TlYCl$_4$ [C2/m, no. 12]
functional: ML-r2SCAN+rVV10
estimated energy gap including spin-orbit interaction: 3.64 eV

Ag$_{16}$Zn$_7$GeSi$_8$S$_{32}$ [Cm, no. 8]
functional: ML-r2SCANh
estimated energy gap including spin-orbit interaction: 2.32 eV

SrCd$_2$P$_2$(01$\bar{1}$2) surface [P$\bar{3}$m1, no. 164], from the bulk band edges
functional: ML-HSE06
E$_{vac}$ − E$_{CBM}$: 2.59 eV

Ca$_3$Ti$_2$O$_7$ [Cmc2$_1$, no. 36], $\mathrm{Rh_{Ti}}$ defect, optimal growth conditions for forming the defect
functional: ML-r2SCAN with HSE06 band edges
remark: further charges may be stable
formation energy (charge -1, Fermi level at VBM): 2.50 eV

Mo3IrB3 [Cmcm]
functional: ML-r²SCAN
largest intraband plasma frequency: 4.29 eV

Nb$_2$Co$_2$Pt [P4/mbm, no. 127]
functional: ML-r²SCAN
total DOS at the Fermi energy: 0.442 per eV per atom

Sc3MnInTe7 [P63]
functional: ML-r2SCAN shifted to the HSE06 gap
limiting efficiency of a 0.5-micrometre-thick solar cell based on the direct absorption spectrum: 24.6 %

Na$_3$PS$_4$ (sodium thiophosphate) [I$\bar{4}$3m, no. 217]
functional: ML-r²SCAN
frequency of the strongest IR mode: 481 cm^-1